# Values estimated by a neural network for known or invented materials (not first-principles results)

tetragonal Zr$_3$GeO$_8$(103) on orthorhombic Sr$_2$SnS$_4$(010) / ML-r²SCAN+rVV10 with HSE06 band edges / valence offset (film less substrate): -1.57 eV
RhSi$_3$Sm$_2$ [R$\bar{3}$m, no. 166] / ML-r2SCAN / bulk modulus: 114 GPa
amorphous silicon aluminum oxynitride (Si$_{0.87}$Al$_{0.13}$O$_{1.456}$N$_{0.32}$) / ML-HSE06 (remark: a learned potential made the glass) / predicted gap with tail states: 5.11 eV
LaP$_3$PuRh$_4$Tl$_7$ [F$\bar{4}$3m, no. 216] / ML-r2SCAN / formation energy: -0.46 eV/atom
InMgNiO$_6$Ta [R3, no. 146] / ML-r²SCAN+U, with HSE06's ε∞ / static dielectric constant: 14.9
Tl(0001)/VSi$_2$(0001) interface / ML-r²SCAN+rVV10 (remark: this method failed a lab check) / work of separation: 1.30 J/m²
CsF$_6$KPu [I4mm, no. 107] / ML-r²SCAN+U and HSE06 / electronic permittivity: 2.06
AcIn$_7$Mn$_8$O$_{16}$ [C2/m, no. 12], (24$\bar{1}$) face / ML-r2SCAN / surface energy: 0.58 J/m2
amorphous La$_{0.62}$Zr$_{0.23}$Al$_{0.15}$O$_{1.62}$ / ML-r²SCAN with HSE06's shift (remark: a learned potential made the glass; this method failed a lab check) / predicted Tauc gap: 5.25 eV
Ag$_4$F$_5$Rb [I4/m, no. 87] / ML-r2SCAN / electron effective mass: 0.51 m_e
Ge$_2$PSb$_3$Zn$_2$ [C2, no. 5], T = 300 K / ML-r²SCAN+rVV10 / isotopically pure lattice thermal conductivity: 13.8 W/(m K)
As$_3$Lu$_3$MgSe [I$\bar{4}$3m, no. 217] / ML-r2SCAN / shear modulus: 52 GPa
Cu$_{13}$Ge$_2$Mn$_3$ [P$\bar{6}$m2, no. 187], (0001) face / an ML model of the study of adsorption in HSE06 (starting from r²SCAN's structures) / adsorption energy of CO by HSE06: -0.82 eV
P$_2$S$_6$Zn [C2/c, no. 15] / ML-r2SCAN / predicted band gap: 2.24 eV
IrSe$_5$W [P$\bar{3}$, no. 147], (10$\bar{1}$1) face / ML-r²SCAN+rVV10 / surface energy: 0.41 J/m2
largely disordered Cu on amorphous ZrO2 with 2 O/nm² between them / ML-r2SCAN (remark: a learned potential made the glass) / unrelaxed work of separation: 2.01 J/m²